Machine-learning estimates, not calculations

Crystal; Theory; Remark; Work of separation W_sep [J m⁻²]
Mg₂Sn (111) [Fm-3m] with a Fe₃Al (100) [Fm-3m] overlayer; ML-r²SCAN+rVV10; this method failed a lab check: work of separation; 1.79
Pm (0001) [P6₃/mmc] with a LaRu₂ (111) [Fd-3m] overlayer; ML-r²SCAN+rVV10; -; 2.41
Pt₂Ge (11-21) [P-62m] with a TiSb₂ (112) [I4/mcm] overlayer; ML-r²SCAN+rVV10; -; 2.32
In₂Ge₂O₇ (111) [C2/m] with a V₃B₄ (112) [Immm] overlayer; ML-r²SCAN+rVV10; this method failed a lab check: work of separation; 2.16
Pm-3m SmRh(110) on P-4m2 InGaAs2(112) [zincblende (110)]; ML-r²SCAN+rVV10; this method failed a lab check: work of separation; 1.95
Tm (0001) [P6₃/mmc] with a HfTe₃ (001) [P2₁/m] overlayer; ML-r²SCAN+rVV10; -; 2.14
Sr₂NI (10-14) [R-3m] with a ZrTe (10-10) [P-6m2] overlayer; ML-r²SCAN+rVV10; this method failed a lab check: work of separation; 0.43
CaSnF₆ (01-12) [R-3] with a Ti₃AlN (111) [Pm-3m] overlayer; ML-r²SCAN+rVV10; this method failed a lab check: work of separation; 3.04
Ag₂ZnSnS₄ (001) [I-42m] with a ZnAl₂Te₄ (100) [I-4] overlayer; ML-r²SCAN+rVV10; -; 0.32
BeTe (100) [F-43m] with a BaS (100) [Fm-3m] overlayer; ML-r²SCAN+rVV10; -; 0.76
Sc₂O₂S (0001) [P6₃/mmc] with a HgIn (11-20) [R-3m] overlayer; ML-r²SCAN+rVV10; this method failed a lab check: work of separation; 0.49
K₂O (111) [Fm-3m] with a HoS (100) [Fm-3m] overlayer; ML-r²SCAN+rVV10; this method failed a lab check: work of separation; 0.64